* amorphous Te0.46Se0.22Si0.2Ge0.12: ML-r²SCAN with HSE06's shift (remark: a learned potential made the glass; this method failed a lab check) predicted optical band gap Eg from the Tauc plot 0.99 eV
* amorphous As0.32Sb0.24In0.24Hf0.2: ML-r²SCAN with HSE06's shift (remark: a learned potential made the glass; this method failed a lab check) predicted optical band gap Eg from the Tauc plot 1.01 eV
* amorphous hafnium aluminum silicon oxynitride (Hf0.48Al0.39Si0.13O0.81N0.663): ML-r²SCAN with HSE06's shift (remark: a learned potential made the glass; this method failed a lab check) predicted optical band gap Eg from the Tauc plot 3.83 eV
* amorphous Si0.43Zn0.34B0.23Ox: ML-r²SCAN with HSE06's shift (remark: a learned potential made the glass; this method failed a lab check) predicted optical band gap Eg from the Tauc plot 4.74 eV
* amorphous Si0.53Al0.25Ba0.22Ox: ML-r²SCAN with HSE06's shift (remark: a learned potential made the glass; this method failed a lab check) predicted optical band gap Eg from the Tauc plot 6.35 eV
* amorphous S0.54Te0.41Ga0.05: ML-r²SCAN with HSE06's shift (remark: a learned potential made the glass; this method failed a lab check) predicted optical band gap Eg from the Tauc plot 0.79 eV
* amorphous hafnium aluminum oxynitride (Hf0.86Al0.14O1.241N0.459): ML-r²SCAN with HSE06's shift (remark: a learned potential made the glass; this method failed a lab check) predicted optical band gap Eg from the Tauc plot 3.81 eV
* amorphous S0.64Ge0.16Te0.16As0.04: ML-r²SCAN with HSE06's shift (remark: a learned potential made the glass; this method failed a lab check) predicted optical band gap Eg from the Tauc plot 1.58 eV
* amorphous Te0.73Nb0.22W0.05Ox: ML-r²SCAN with HSE06's shift (remark: a learned potential made the glass; this method failed a lab check) predicted optical band gap Eg from the Tauc plot 3.55 eV
* amorphous Te0.64Si0.22Ge0.14: ML-r²SCAN with HSE06's shift (remark: a learned potential made the glass; this method failed a lab check) predicted optical band gap Eg from the Tauc plot 0.85 eV
* amorphous Si0.67Ca0.21Y0.12Ox: ML-r²SCAN with HSE06's shift (remark: a learned potential made the glass; this method failed a lab check) predicted optical band gap Eg from the Tauc plot 6.61 eV
* amorphous Zr0.82W0.18Ox: ML-r²SCAN with HSE06's shift (remark: a learned potential made the glass; this method failed a lab check) predicted optical band gap Eg from the Tauc plot 4.25 eV